{"compound": "Au7AgAs2", "space_group": "I4/mmm", "method": "ML-r²SCAN", "interband contribution to ε2 at 1.5 eV": 20}